Estimated by a model fitted to DFT

{"compound": "P-6m2 TaN(10-10) on Pnma NiSi(111)", "method": "ML-r²SCAN+rVV10", "work of interfacial separation [J/m^2]": 2.2}
{"compound": "WC (10-10)/HfIr3 (111) junction", "method": "ML-r²SCAN+rVV10", "work of interfacial separation [J/m^2]": 5.08}
{"compound": "PbF2 (110)/CuGaS2 (110) junction", "method": "ML-r²SCAN+rVV10", "work of interfacial separation [J/m^2]": 0.52}
{"compound": "ZnO2H2 (010)/rhombohedral Al2O3 (0001) junction", "method": "ML-r²SCAN+rVV10", "work of interfacial separation [J/m^2]": 2.09}
{"compound": "PtTe2 (0001)/Cs2ZrCl6 (111) junction", "method": "ML-r²SCAN+rVV10", "remark": "this method failed a lab check: work of separation", "work of interfacial separation [J/m^2]": 0.24}
{"compound": "Sr (001) in contact with YF3 (001)", "method": "ML-r²SCAN+rVV10", "remark": "this method failed a lab check: a work of adhesion's change between two substrates", "work of separation (WoS) [J/m^2]": 0.77}
{"compound": "TbMg (100)/Sr2Sn (001) junction", "method": "ML-r²SCAN+rVV10", "remark": "this method failed a lab check: work of separation", "work of interfacial separation [J/m^2]": 1.29}
{"compound": "P4/mmm NbIr(101) on Fm-3m RbBr(110)", "method": "ML-r²SCAN+rVV10", "remark": "this method failed a lab check: work of separation", "work of interfacial separation [J/m^2]": 0.55}
{"compound": "I4/mcm TiSb2(110) on Pna21 BeSiN2(010)", "method": "ML-r²SCAN+rVV10", "remark": "this method failed a lab check: work of separation", "work of interfacial separation [J/m^2]": 1.35}
{"compound": "Ti3AlC (100)/AlB2-type YSi2 (11-20) junction", "method": "ML-r²SCAN+rVV10", "work of interfacial separation [J/m^2]": 2.8}
{"compound": "TmAu (100)/cubic GeTe (100) junction", "method": "ML-r²SCAN+rVV10", "remark": "this method failed a lab check: work of separation", "work of interfacial separation [J/m^2]": 2.22}
{"compound": "Mo(110) on RuO2(110) (rutile structure)", "method": "ML-r²SCAN+rVV10", "remark": "this method has passed no lab check, and failed one on pairs that react", "work of separation (WoS) [J/m^2]": 4}